At the ML-r²SCAN+rVV10 level, non-crystalline SiKPZnOx (Si:K:P:Zn = 53:31:14:2) (remark: a learned potential made the glass) shows a mass per unit volume of 2.32 g/cm³. According to ML-r²SCAN+rVV10, non-crystalline SnInZrOx (Sn:In:Zr = 67:27:6) (remark: a learned potential made the glass) has a mass per unit volume of 6.59 g/cm³. According to ML-r²SCAN+rVV10, non-crystalline La-Si-O-N (cation ratio La:Si = 61:39, N/(N+O) = 0.14) (remark: a learned potential made the glass) has a mass per unit volume of 5.21 g/cm³. According to ML-r²SCAN+rVV10, non-crystalline Si-Ca-Zr-O-N (cation ratio Si:Ca:Zr = 72:16:12, N/(N+O) = 0.82) (remark: a learned potential made the glass) has a mass per unit volume of 3.32 g/cm³. According to ML-r²SCAN+rVV10, non-crystalline HfLaTiOx (Hf:La:Ti = 58:33:9) (remark: a learned potential made the glass) has a mass per unit volume of 7.83 g/cm³. At the ML-r²SCAN+rVV10 level, non-crystalline SiPbZrOx (Si:Pb:Zr = 57:24:19) (remark: a learned potential made the glass) shows a mass per unit volume of 4.37 g/cm³. At the ML-r²SCAN+rVV10 level, amorphous Al39Cu29Si17Ta15 oxide (remark: a learned potential made the glass) shows a mass per unit volume of 4.58 g/cm³. At the ML-r²SCAN level, non-crystalline Co–Si–P (60 at.% Co, 14 at.% Si and 26 at.% P) (remark: a learned potential made the glass) shows a mass per unit volume of 7.08 g/cm³. According to ML-r²SCAN+rVV10, non-crystalline BScZrOx (B:Sc:Zr = 75:18:7) (remark: a learned potential made the glass) has a mass per unit volume of 2.63 g/cm³. According to ML-r²SCAN+rVV10, a-Zn–Ge (74 at.% Zn and 26 at.% Ge) (remark: a learned potential made the glass) has a mass per unit volume of 6.23 g/cm³. According to ML-r²SCAN+rVV10, amorphous Al68Nb18Sc14 oxide (remark: a learned potential made the glass) has a mass per unit volume of 3.71 g/cm³. According to ML-r²SCAN+rVV10, non-crystalline Hf-Al-O-N (cation ratio Hf:Al = 67:33, N/(N+O) = 0.5) (remark: a learned potential made the glass) has a mass per unit volume of 8.26 g/cm³. At the ML-r²SCAN+rVV10 level, amorphous Si67N19Y9B5 oxynitride with 20% N (remark: a learned potential made the glass) shows a mass per unit volume of 3.00 g/cm³. At the ML-r²SCAN+rVV10 level, non-crystalline Ge–Te–S (7 at.% Ge, 56 at.% Te and 37 at.% S) (remark: a learned potential made the glass) shows a mass per unit volume of 4.60 g/cm³. At the ML-r²SCAN+rVV10 level, non-crystalline HfSiBaOx (Hf:Si:Ba = 43:32:25) (remark: a learned potential made the glass) shows a mass per unit volume of 5.98 g/cm³. According to ML-r²SCAN+rVV10, amorphous La49Zr29Si22 oxynitride with 51% N (remark: a learned potential made the glass) has a mass per unit volume of 5.54 g/cm³.